# Approximate values from a learned model for materials that may not exist (not simulated directly)

crystal  space group  theory  unscreened plasma energy of free electrons [eV]
CaAuTe2  P21/m  ML-r²SCAN  3.39
Fe5Ir3  #65  ML-r²SCAN  4.61
Ge2Sc5Sn2  #64  ML-r²SCAN  2.21
GeTa3  #223  ML-r²SCAN  4.15